Surrogate-model predictions

At the ML-HSE06 level, a nearest-neighbor pair of a carbon atom at an interstitial site and silicon on the hafnium site in ferroelectric orthorhombic HfO2 shows a charge-neutral pair binding energy of 2.05 eV.